A fitted model's guesses for known or invented materials (not simulated directly):

crystal	method	remark	n-SBH [eV]
Nb3Os/silicon (110)	ML-r2SCAN with HSE06 band edges	this method failed a lab check	0.40
Ni3Sn4 on Ge(111)	ML-r2SCAN with HSE06 band edges	this method failed a lab check	0.67
pentatantalum trisilicide/indium arsenide (110)	ML-r2SCAN with HSE06 band edges	this method failed a lab check	-0.47
TaNi2Ga/aluminum phosphide (001)	ML-r2SCAN with HSE06 band edges	this method failed a lab check	0.67
VB on InAs(110)	ML-r2SCAN with HSE06 band edges	this method failed a lab check	-0.52
LaZn4/silicon (111)	ML-r2SCAN with HSE06 band edges	this method failed a lab check	0.41
ZrGe2 on AlAs(001)	ML-r2SCAN with HSE06 band edges	this method failed a lab check	0.80
IrSn on 6H-SiC(000-1)	ML-r2SCAN with HSE06 band edges	this method failed a lab check	1.16
MoPt2Si3/cadmium telluride (001)	ML-r2SCAN with HSE06 band edges	this method failed a lab check	0.47
dizirconium silicide/indium phosphide (100)	ML-r2SCAN with HSE06 band edges	this method failed a lab check	0.35
YPt3/InGaP2 (001)	ML-r2SCAN with HSE06 band edges	this method failed a lab check	0.76
ZrRu2 on GaN(10-10)	ML-r2SCAN with HSE06 band edges	this method failed a lab check	0.93
zirconium tritelluride/boron arsenide (001)	ML-r2SCAN with HSE06 band edges	this method failed a lab check	1.17
RhPb2 on SiGe(001)	ML-r2SCAN with HSE06 band edges	this method failed a lab check	0.78
PdCu on GaP(001)	ML-r2SCAN with HSE06 band edges	this method failed a lab check	1.27
ZrMo2 on CdSe(0001)	ML-r2SCAN with HSE06 band edges	this method failed a lab check	-0.51
ZrNi2Ga on AlN(000-1)	ML-r2SCAN with HSE06 band edges	this method failed a lab check	2.37
LaIr2/aluminum nitride (0001)	ML-r2SCAN with HSE06 band edges	this method failed a lab check	3.01
AuPb3/InGaP2 (110)	ML-r2SCAN with HSE06 band edges	this method failed a lab check	1.04
Hf5Si3/cadmium telluride (001)	ML-r2SCAN with HSE06 band edges	this method failed a lab check	0.41
AgZn/O-terminated diamond (110)	ML-r2SCAN with HSE06 band edges	this method failed a lab check	3.48
cobalt aluminide/3C-SiC (110)	ML-r2SCAN with HSE06 band edges	this method failed a lab check	0.55
TiCu/β-Ga2O3 (100)	ML-r2SCAN with HSE06 band edges	this method failed a lab check	0.05
BaSi6/Ga2AsP (001)	ML-r2SCAN with HSE06 band edges	this method failed a lab check	1.13